## a-Hf0.58Ta0.27B0.15O2.06
ML-r2SCAN+rVV10 results
remark: a learned potential made the glass
mass per unit volume: 8.10 g/cm^3

## La2C2Te (space group C2/c, no. 15)
ML-HSE06 results
formation energy from the elements: -0.93 eV/atom

## Mg6Ni5Rh (space group Cmmm)
ML-r²SCAN results
bulk modulus: 102 GPa

## Rh2Mg3Br12(0001) surface (space group P622, no. 177)
ML-r²SCAN results
E_vac − E_VBM: 6.78 eV

## AlCrTa(100) surface (space group Amm2, no. 38)
ML-r²SCAN results
r²SCAN adsorption energy of C: 1.48 eV

## WCsSbO6 (space group Ima2, no. 46)
ML-DD-r2SCANH with spin-orbit coupling results
predicted VBM–CBM gap: 5.45 eV

## MoCaO4 (space group I41/a, no. 88), F atom occupying an O lattice site
ML-r2SCAN with HSE06 band edges results
remark: further charges may be stable
charge-state transition level (+/0) referenced to the VBM: 3.57 eV

## crystalline Ti3Hf/a-ZrO2 stack
ML-r²SCAN results
remark: a learned potential made the glass; this method failed a lab check
effective metal work function: 3.55 eV

## AuAg3Sc4(110) surface (space group P4/mmm, no. 123)
ML-r²SCAN results
work function φ: 3.62 eV

## CsMo2Br6Cl (space group I41/amd)
ML-r2SCAN+U+rVV10 results
hole effective mass mh*: 4.4 m_e

## SnO2 (101) with a Fe (110) overlayer
ML-r2SCAN+rVV10 results
remark: this method failed a lab check
separation work: 2.95 J m⁻²

## Pnma Ni2Ge (100) on top of Immm Nb3B4 (001)
ML-r2SCAN+rVV10 results
remark: this method failed a lab check
ideal work of separation (W_sep): 4.47 J m⁻²

## Cu2KAsS3(102) surface (space group P-1, no. 2)
ML-r²SCAN results
E_vac − E_VBM: 4.30 eV

## RbGdSe2 (space group R-3m)
ML-HSE06 results
predicted VBM–CBM gap: 2.79 eV

## FeMnSbBrO4 (space group P-3m1, no. 164)
ML-r2SCAN+U results
shear modulus: 17.7 GPa

## Fe2CaGe4O12 (space group C2, no. 5), temp. 300 K
ML-r2SCAN+U results
isotopically pure lattice thermal conductivity: 4.1 W/(m K)

## LiCl (110) with an Ir (111) overlayer
ML-r2SCAN+rVV10 results
remark: this method failed a lab check
separation work: 0.63 J m⁻²

## Tb2Fr3Cl9(11-20) surface (space group R-3c, no. 167), from the bulk band edges
ML-HSE06 results
remark: 4f levels left out
E_vac − E_VBM: 7.45 eV

## TiZnSbPd5Pt5 (space group P3m1, no. 156)
ML-r²SCAN results
predicted VBM–CBM gap: 0.00 eV

## SnV3Mn4 (space group Pmmm)
ML-r²SCAN results
bulk modulus: 82 GPa

## Hf2InN (space group R-3m)
ML-r²SCAN results
formation energy from the elements: -1.08 eV/atom

## Tl12VZn3F24 (space group R-3m)
ML-r2SCAN+U and HSE06 results
εs: 19.3

## Pb2RhF8 (space group P-1)
ML-r²SCAN results
hole effective mass mh*: 6.2 m_e

## Ag4HgGe2S7 (space group Cc), Sr on Ag's site
ML-HSE06 results
remark: further charges may be stable
charge-state transition level (+/0) referenced to the VBM: 1.61 eV